Crystal; Symmetry; Case; Theory; Energy of formation [eV]
Bi3 S6 Sc1; R-3, #148; neutral vacancy on the S sublattice, sulfur chemical potential at its upper limit; ML-r²SCAN; 1.97
Ag2 Ge1 S2 Te1; Imm2, #44; neutral vacancy on the S sublattice, sulfur chemical potential at its upper limit; ML-r2SCAN+rVV10; 1.29